compound	space group	functional	remark	result
melt-quenched amorphous Hf0.59Y0.41Ox	-	ML-r2SCAN with HSE06's shift	a learned potential made the glass; this method failed a lab check	refractive index at 633 nm 2.046
ScHfSbO6	P4_2nm, No. 102	ML-r²SCAN	-	largest longitudinal g 5 mV m/N
BaAl2Se4	I4/m	ML-r2SCAN shifted to the HSE06 gap	-	Abbe number 18.4
Hf2Ti2ZnInCo	P4/mmm	ML-r2SCAN+rVV10	-	daylight through a 10 nm film 21.1 %
Tl2Pb(OH)6	P2_1/c, No. 14	ML-r²SCAN	-	volume 12.7 Å³/atom
SrTi(AsO4)2	C2/m, No. 12	ML-r2SCAN+U	-	elastic constant (C66) 43.5 GPa
Ac6CaO4(AsO4)4	P2_1/m, No. 11	ML-r2SCAN shifted to the HSE06 gap+SOC	-	direct absorption at 589 nm 0.0 per μm
RhSi2Au2Se2	C2/m, No. 12	ML-r2SCAN+rVV10	-	reflectance (550 nm) 43.1 %